Estimates, from a fitted model

The accepted ML-estimated atomic volume of Tl2SiPbS4 is 26.6 Å³ per atom.

The accepted ML-estimated atomic volume of NaSr2BiI8 is 40.4 Å³ per atom.

The accepted ML-estimated enthalpy of formation ΔH_f of Er4S5O4 is -2.72 eV/atom.

The accepted ML-estimated characteristic Debye temperature of Ni3Ir4 is 371 K.

The accepted ML-estimated heat conductivity of EuGa3AgP4 is 3.09 W/mK.

The accepted ML-estimated static relative permittivity of Ni(GaF4)F is 4.96.

The accepted ML-estimated atomic volume of TaNaS3 is 22.1 Å³ per atom.

The accepted ML-estimated band gap of Cs3VO4 (cesium orthovanadate) is 3.86 eV.

The accepted ML-estimated ionization potential of PtBr4 (platinum(IV) bromide) is 7.5 eV.

The accepted ML-estimated band gap of rhombohedral Pr3GeSe2N3 [R-3] is 1.77 eV.

The accepted ML-estimated atomic volume of K3TaHOF7 (C2/c) is 15.68 Å³ per atom.

The accepted ML-estimated band gap of La0.93Y0.07H3 is 1.68 eV.

The accepted ML-estimated heat conductivity of TaInP3 is 2.99 W/mK.

The accepted ML-estimated band gap of LaH2ClO5 is 6.61 eV.

The accepted ML-estimated lattice constant a of CdP2F12 (I-42d) is 0.82 nm.

The accepted ML-estimated indentation hardness of Y2Ir2Pd4Si is 1.8 GPa.